ML-r2SCAN+rVV10 predicts that orthorhombic PdSi(011)/cubic K₂O(111) (remark: this method failed a lab check) has an interface separation energy of 0.72 J m-2. ML-r²SCAN gives Co₂Zr₂O₇ (space group C2/m, no. 12) a high-frequency relative permittivity of 5.26. ML-r2SCAN+rVV10 gives amorphous Ga83Pd17 oxide (remark: a learned potential made the glass) a per-atom formation energy of -1.91 eV/atom. ML-r²SCAN gives K₃Fe₅O₄ (space group P1̄, no. 2) a shear modulus of elasticity of 17.5 GPa. ML-r2SCAN+rVV10 with HSE06 band edges predicts that N_Se in HfSe₃ (hafnium triselenide) (space group P2₁/m, no. 11) (remark: further charges may be stable) has a (0/-1) defect level above the top of the valence band of 0.39 eV. ML-r²SCAN predicts that TcRh on an Al₂O₃ substrate (remark: a learned potential made the glass) has an unrelaxed work of adhesion of 1.64 J m-2. ML-r2SCAN+rVV10 gives the RaSnF₆(32̄1̄2) surface (space group R3̄, no. 148) an ionization potential (IP) of 9.44 eV. ML-r²SCAN gives Cu and Pd on each other's sites in Sr2Pd4CuCr3 (space group P-4m2) (charge: 0) an energy required to interchange two atoms on nearby lattice sites of -0.03 eV. ML-r2SCAN+rVV10 gives amorphous Al₀.₆₃Hf₀.₂₃Y₀.₁₄O₁.₆₁₅ (remark: a learned potential made the glass) a per-atom formation energy of -3.45 eV/atom. ML-HSE predicts that LiInS₂ (lithium indium disulfide) (space group I4̄2d, no. 122) has a shear modulus of elasticity of 17.6 GPa. ML-r²SCAN gives the Fe₇Co₇Ge₄Ru₄(111) surface (space group Fmm2, no. 42) a r²SCAN adsorption energy of H of -0.79 eV. an ML model of a dielectric-dependent hybrid + SOC predicts that KNbO3/K0.5Ag0.5NbO3 on Sr0.5Pb0.5Zr0.25Ge0.75O3(001) (remark: this method failed a lab check) has a conduction band step from KNbO₃ to K₀.₅Ag₀.₅NbO₃ of 0.07 eV.